{"compound": "In3Pt on amorphous ZrO2 with 2 O/nm² between them", "method": "ML-r2SCAN meta-GGA", "remark": "a learned potential made the glass", "unrelaxed Wad [J/m²]": 1.73}
{"compound": "CdGeN2", "space_group": "Pna21", "system": "interstitial H", "method": "ML-r2SCAN with HSE06 band edges", "remark": "further charges may be stable", "donor level (1+/0) above Ev [eV]": 2.23}
{"compound": "W2Mo4Co2MgO12", "space_group": "Fmmm", "method": "ML-r2SCAN+U", "electron effective mass m* [m0]": 2.57}
{"compound": "I4/mmm Ba4Sb2O(001)/R-3m CuRhO2(10-14)", "method": "ML-r2SCAN+rVV10 with HSE06 band edges", "valence band lineup (Ba4Sb2O measured from CuRhO2) [eV]": 1.02}
{"compound": "CaSi7Ag2Se3S4", "space_group": "P-1", "method": "ML-r2SCAN meta-GGA", "remark": "without LO-TO splitting", "highest phonon wavenumber at q = 0 (without LO–TO splitting) [cm⁻¹]": 531}
{"compound": "Sr2InGe4Pd9Au15Cl3", "space_group": "P-4m2", "method": "ML-r2SCAN meta-GGA", "formation energy per atom [eV/atom]": -0.42}
{"compound": "bilayer CrSBr", "method": "ML-r2SCAN+rVV10", "remark": "this method failed a lab check", "W_sep [J/m²]": 0.239}
{"compound": "amorphous Ir70Co17Al13", "method": "ML-r2SCAN meta-GGA", "remark": "a learned potential made the glass", "formation energy [eV/atom]": -0.06}
{"compound": "SnHf15O32(211) surface", "space_group": "Im-3m", "method": "ML-r2SCAN meta-GGA", "adsorption energy E_ads of H at the r2SCAN level [eV]": -0.28}
{"compound": "SmCoO3", "space_group": "Pnma", "method": "ML-r2SCAN meta-GGA", "remark": "4f levels left out", "predicted bandgap energy [eV]": 0.90}
{"compound": "Hf22.4P7.1K2.4Mg2O66 glass", "method": "ML-r2SCAN with HSE06's shift", "remark": "a learned potential made the glass; this method failed a lab check", "predicted Tauc optical gap [eV]": 5.79}
{"compound": "ZnAg2SiTe4", "space_group": "I-4", "method": "ML-r2SCAN+rVV10", "mean κ_lat at 300 K with no phonon–isotope scattering (r2SCAN phonon BTE) [W m⁻¹ K⁻¹]": 1.09}
{"compound": "K6Te2S(11-20) surface", "space_group": "P-3", "method": "ML-r2SCAN+rVV10", "γ_surf [J/m²]": 0.31}
{"compound": "ordered MgSn0.25Ge0.75As0.5P1.5", "space_group": "Cmc21", "method": "ML-r2SCAN meta-GGA", "high-frequency dielectric constant ε∞ (r2SCAN)": 8.8}
{"compound": "Sn2PdSr", "space_group": "Cmcm", "method": "ML-r2SCAN meta-GGA", "incompressibility [GPa]": 60}
{"compound": "C14H22Cl4N2MgO10", "space_group": "P-1", "method": "ML-r2SCAN+rVV10", "electron effective mass m* [m0]": 8.6}
{"compound": "ordered Sb2Te0.5S2.5(102) surface", "space_group": "Pmc21", "method": "ML-r2SCAN+rVV10", "γ_surf [J/m²]": 0.29}
{"compound": "Ti3Bi4O12(111) surface", "space_group": "I-43d", "method": "ML-RPBE", "ΔE_CO* (RPBE) [eV]": -0.35}
{"compound": "amorphous Al78Ba22 oxynitride with 73% N", "method": "ML-r2SCAN+rVV10", "remark": "a learned potential made the glass", "density [g/cc]": 3.86}
{"compound": "P21 HfZrO4(001) [ferroelectric hafnia (100)]/Imma MgB7(001)", "method": "ML-r2SCAN+rVV10 with HSE06 band edges", "valence band lineup (HfZrO4 measured from MgB7) [eV]": -3.16}
{"compound": "R3m BaTiO3(11-20) with an I4/mmm Sr4As2O(101) overlayer", "method": "ML-r2SCAN+rVV10", "remark": "this method failed a lab check", "ideal work of separation [J/m²]": 1.06}
{"compound": "MgBe4Te5", "space_group": "Cmc21", "system": "(100) surface, from the bulk band edges", "method": "ML-HSE06 hybrid DFT", "VBM depth below vacuum [eV]": 5.74}
{"compound": "ordered Sb2Te1.5Se1.5", "space_group": "Cm", "method": "ML-r2SCAN meta-GGA", "electron effective mass m* [m0]": 0.184}
{"compound": "BeZn3Co3Si7Ni10", "space_group": "P-43m", "method": "ML-r2SCAN meta-GGA", "shear modulus [GPa]": 70}